Properties predicted by machine learning for possibly hypothetical materials

With ML-r2SCAN meta-GGA, we obtain for AgPd2S4 in P2/m a bulk over shear modulus of 3.44.
With ML-r2SCAN meta-GGA, we obtain for Mn2Ni3As in R-3m, No. 166 a bulk over shear modulus of 1.85.